Hg8Mg4Se3S9 (201) (C2, No. 5), from the bulk band edges by ML-r2SCAN -> E_vac − E_VBM 6.11 eV
NbC(100)/1L-BiOBr contact by ML-r²SCAN+rVV10 with HSE06 band edges (remark: this method failed a lab check) -> E_c − E_F at the interface -0.55 eV